Estimated by a model fitted to DFT

| crystal | method | remark | work of separation [J m-2] |
|---|---|---|---|
| orthorhombic ZrTe5(010) with a hexagonal Zn(0001) overlayer | estimated r²SCAN+rVV10 | - | 0.3 |
| cubic GaP(100) with a cubic FeRh(100) overlayer | estimated r²SCAN+rVV10 | this method failed a lab check: work of separation | 2.81 |
| P42/nmc HgI2(001) on Fm-3m CaO(100) | estimated r²SCAN+rVV10 | - | 0.28 |
| Cr(110)–TiSi-terminated Ti5Si3(0001) interface | estimated r²SCAN+rVV10 | this method has passed no lab check, and failed one on pairs that react | 3.66 |
| rhombohedral Bi2Te2S(0001) with an orthorhombic AgCu2PS4(010) overlayer | estimated r²SCAN+rVV10 | - | 0.31 |
| Pnma Ni3B(011) on P21/c NdPO4(010) | estimated r²SCAN+rVV10 | this method failed a lab check: work of separation | 1.15 |
| SiO2(110) [I-42d] with a monoclinic HfSe3(10-1) overlayer | estimated r²SCAN+rVV10 | - | 0.84 |
| R-3m PtCoO2(01-12) on F-43m LiZnN(110) | estimated r²SCAN+rVV10 | this method failed a lab check: work of separation | 1.22 |